Estimates for ideal, clean interfaces

compound; method; remark; work of separation W_sep [J m⁻²]
Cu(100) covered by Ta₂N(0001); ML-estimated r2SCAN+rVV10; -; 4.39
Fm-3m YP(100) on P63/mmc Be(0001); ML-estimated r2SCAN+rVV10; -; 1.28
KPrO₂(0001) covered by Pt₂Te₃(0001); ML-estimated r2SCAN+rVV10; this method failed a lab check: work of separation; 0.34
LiCoO₂(0001) covered by MnAl(001); ML-estimated r2SCAN+rVV10; this method failed a lab check: work of separation; 1.48
InSe(0001) (P6₃/mmc) covered by Zn(0001); ML-estimated r2SCAN+rVV10; this method failed a lab check: work of separation; 0.35
Hf(0001)/Mg-terminated aluminium diboride-structured MgB₂(0001) interface; ML-estimated r2SCAN+rVV10; this method has passed no lab check, and failed one on pairs that react; 2.7
rhombohedral LaAlO₃(01-12) covered by PtSn(10-10); ML-estimated r2SCAN+rVV10; this method failed a lab check: work of separation; 1.17
hexagonal ZnS(10-10) covered by Rb₂PtS₂(011); ML-estimated r2SCAN+rVV10; -; 0.62
PbTe(100) covered by Pt₂Si₃(0001); ML-estimated r2SCAN+rVV10; this method failed a lab check: work of separation; 1.26
ScF₃(110) covered by LaSe(100); ML-estimated r2SCAN+rVV10; this method failed a lab check: work of separation; 0.75
Cu(001) on Al2SiO5(001) (andalusite structure); ML-estimated r2SCAN+rVV10; this method failed a lab check: a work of adhesion's change between two substrates; 0.83
ZrH₂(112) covered by Sr₃SnO(100); ML-estimated r2SCAN+rVV10; -; 1.91
Cmcm TiSi2(021) on P21212 Pd7Se4(010); ML-estimated r2SCAN+rVV10; -; 2.86
trigonal Pr₂O₃(0001) covered by InGaO₃(0001); ML-estimated r2SCAN+rVV10; -; 1.37
SrHfO₃(010) covered by CsBr(100); ML-estimated r2SCAN+rVV10; -; 0.4
Hf₂Ge(112) covered by Cu₂GeTe₃(121); ML-estimated r2SCAN+rVV10; -; 2.64